# ML estimates for known or invented materials (not simulated directly)

[ML-r2SCAN with spin–orbit coupling] orthorhombic Ca2PbS3 (space group Pnma): valence spin splitting = 0.00 meV
[ML-r2SCAN with spin–orbit coupling] Li2Ti(PO4)2 (space group P-3): valence spin splitting = 0.00 meV
[ML-r2SCAN with spin–orbit coupling] monoclinic mercury(I) tungstate (space group C2/c): valence spin splitting = 0.00 meV
[ML-r2SCAN with spin–orbit coupling] monoclinic Ca4Li3P2Sb7Sn4 (space group C2): valence spin splitting = 31.31 meV
[ML-r2SCAN with spin–orbit coupling] Bi3ScO6 (space group Cmc21): valence spin splitting = 4.23 meV
[ML-r2SCAN with spin–orbit coupling] orthorhombic S4Sr2Th (space group Pbam): valence spin splitting = 0.00 meV
[ML-r2SCAN with spin–orbit coupling] rhombohedral Cl2GaO3RbZn2 (space group R32): valence spin splitting = 0.01 meV
[ML-r2SCAN with spin–orbit coupling] orthorhombic B5CaF3O7 (space group Cmc21): valence spin splitting = 0.08 meV
[ML-r2SCAN with spin–orbit coupling] monoclinic Ga3InS6 (space group Pc): valence spin splitting = 0.52 meV
[ML-r2SCAN with spin–orbit coupling] monoclinic I6PbRb2Tl2 (space group C2/m): valence spin splitting = 0.00 meV
[ML-r2SCAN with spin–orbit coupling] rhombohedral Ag2Cl6InRb (space group R3): valence spin splitting = 12.13 meV
[ML-r2SCAN with spin–orbit coupling] SbPS (space group P1): valence spin splitting = 37.44 meV